## tetragonal TiLiAlO₄ (P4/nmm, No. 129)
ML-r2SCAN results
c-axis electron effective mass: 7.6 m₀

## CaB2N6 (Fmm2)
ML-r2SCAN results
c-axis electron effective mass: 1.05 m₀

## tetragonal PdGa₁₀CdSe₉S₈ (P4̄, No. 81)
ML-r²SCAN+rVV10 results
c-axis electron effective mass: 2.39 m₀

## rhombohedral RbIBrF (R3m, No. 160)
ML-r²SCAN+rVV10 results
c-axis electron effective mass: 0.37 m₀

## orthorhombic Be₃GeI₂ (Fddd, No. 70)
ML-r²SCAN+rVV10 results
c-axis electron effective mass: 0.85 m₀

## trigonal KY(SO₄)₂ (potassium yttrium sulfate) (P3̄, No. 147)
ML-r2SCAN results
c-axis electron effective mass: 4.6 m₀

## BaGa2I8 (C2/m)
ML-r²SCAN+rVV10 results
c-axis electron effective mass: 0.76 m₀

## tetragonal Hg₂CdLi₃Cs₃Se₆ (P4̄m2, No. 115)
ML-r²SCAN+rVV10 results
c-axis electron effective mass: 0.29 m₀

## orthorhombic GdMo₆Cl₁₄ (Cmce, No. 64)
ML-r2SCAN results
c-axis electron effective mass: 25.7 m₀

## orthorhombic Zr₂Li₂O₅ (Pnna, No. 52)
ML-r2SCAN results
c-axis electron effective mass: 2.32 m₀

## orthorhombic NbPaCdO₆ (P2₁2₁2, No. 18)
ML-r2SCAN results
c-axis electron effective mass: 13.5 m₀

## orthorhombic BBr₇ (Pnma, No. 62)
ML-r²SCAN+rVV10 results
c-axis electron effective mass: 5.4 m₀